{"formula": "Ni3Zn2Sn", "sg": "#194", "xc": "ML-r2SCAN", "plasma frequency [eV]": 4.99}
{"formula": "Y2Pt2Nb", "sg": "#127", "xc": "ML-r2SCAN", "plasma frequency [eV]": 3.33}
{"formula": "Ga5NbW4", "sg": "#123", "xc": "ML-r2SCAN", "plasma frequency [eV]": 5.03}
{"formula": "MgCu5Zn7", "sg": "#44", "xc": "ML-r2SCAN", "plasma frequency [eV]": 5.80}
{"formula": "Ti6Ta2C7", "sg": "Fm-3m", "xc": "ML-r2SCAN", "plasma energy in r2SCAN [eV]": 3.49}
{"formula": "NaSc2Sn3Te5Pd12", "sg": "#123", "xc": "ML-r2SCAN", "plasma frequency [eV]": 3.49}
{"formula": "Nb2CoRh", "sg": "#139", "xc": "ML-r2SCAN", "plasma frequency [eV]": 5.55}
{"formula": "Zr6IrPt", "sg": "#166", "xc": "ML-r2SCAN", "plasma frequency [eV]": 3.69}